Surrogate-model predictions

- monoclinic HfO2, Ni_Hf-Zr_Hf pair: ML-HSE06 binding energy (attraction positive) for Ni_Hf(-3) + Zr_Hf(0) → Ni_Hf–Zr_Hf(-3) 0.09 eV
- Al2O3, Mn_Al–V_Al pair carrying total charge +1, θ-phase: ML-estimated HSE06 energy barrier for diffusion (excluding formation) 3.11 eV
- HfSiO4 (space group I41/amd), nitrogen atom at an interstitial site beside titanium at a hafnium site: surrogate HSE06 stabilization energy of the pair in Ti_Hf(-1) + N_i(-2) → Ti_Hf–N_i(-3) -0.33 eV
- diamond cubic Si, vanadium interstitial defect next to a Cl interstitial defect: ML-HSE06 pairing energy (positive means attraction) for (Cl(i)-vanadium(i))^2+ from Cl(i)^+ + vanadium(i)^+ 0.53 eV
- α-quartz SiO2 (space group P3221), C on Si's site next to Cu on Si's site: surrogate HSE06 binding energy associated with C_Si(+1) + Cu_Si(0) → C_Si–Cu_Si(+1) 1.38 eV
- zinc-blende ZnS, Cl on S's site next to interstitial Be: ML-estimated HSE06 binding energy (attraction positive) for Cl_S(+1) + Be_i(+2) → Cl_S–Be_i(+3) -0.97 eV
- bixbyite Sc2O3, C substituting for O directly beside Br at a site normally held by O: estimated HSE06 binding energy at E_F = mid-gap 0.57 eV
- 4H-SiC, first-neighbour pair formed by substitutional B on the C site and an interstitial Be atom: estimated HSE06 binding energy (positive if they attract) (B_C(-1) + Be_i(0) → B_C–Be_i(-1)) 0.4 eV